Surrogate-model predictions for possibly hypothetical materials.

compound, symmetry, theory, estimated direct gap E_g^dir [eV]
BaNb2Tl3HF16, R-3m, ML-HSE, 5.3
Ti2Hf3V3O16, P1, ML-HSE, 2.5
ZnTcO3F3, P2_1, ML-r²SCAN+rVV10, 2.7
LiZn2Mn3O8, C2/m, ML-HSE, 1.9
C34H42F2N2, P-1, ML-r²SCAN+rVV10, 3.4
Tl2Pd2SnS6, P-31m, ML-HSE, 1.3
NaLuCdWO6, P21, ML-HSE, 4.7
TlGeNO6, P1, ML-HSE, 3.0